# Approximate values from a learned model for materials that may not exist (not first-principles results)

formula  symmetry  system  theory  remark  result
amorphous SnO₂-GeO₂-WO₃-ZnO (molar ratio 37:37:13:13)  -  -  ML-r²SCAN with HSE06's shift  a learned potential made the glass; this method failed a lab check  predicted Tauc-plot optical bandgap 3.56 eV
Sr₃P₄  Fdd2  boron on the phosphorus site (B_P)  ML-DD-RSH-CAM  further charges may be stable  ε(+/0) − Ev 0.57 eV
palladium  -  dilute Se dopant  ML-DFT (r2SCAN)  -  enthalpy of solution from the pure element -0.06 eV
Fm-3m NaBr(100) on Cmc21 SrBi2Ta2O9(100)  -  -  ML-r²SCAN+rVV10  this method failed a lab check  separation work 0.64 J/m²
AlRh on amorphous HfO2  -  -  ML-DFT (r2SCAN)  a learned potential made the glass; this method failed a lab check  gate electrode EWF 4.00 eV
Sc₅Ag₂  C2/c  (3 1 0) facet  ML-DFT (r2SCAN)  -  E_vac − EF 3.46 eV
LaAlWO₆  P3̄1c  absolute temperature 300 K  ML-DFT (r2SCAN)  -  lattice thermal conductivity κ_pure of isotopically pure material 3.6 W/m·K
monolayer PtS₂ in contact with ZrTe₂  -  -  ML-r²SCAN+rVV10 with HSE06 band edges  this method failed a lab check  n-type Schottky barrier 0.79 eV